# ML estimates for possibly hypothetical materials (not calculations)

With ML-r2SCAN+rVV10, we obtain for the (100) surface of Y2(CN2)3 (yttrium carbodiimide) in #12 an ionization energy of 5.67 eV.
Calculations on AlLiGeS4 in #82 with ML-r2SCANh yield an electronic permittivity of 4.38.